Formula	Symmetry	System	Functional	Result
CaPd₉Cu₂₃Ag₃	No. 1	(012) face	ML-RPBE	adsorption energy of H by RPBE -0.34 eV
MgRuO₃	No. 62	(010) face	ML-RPBE	adsorption energy of COOH by RPBE -0.91 eV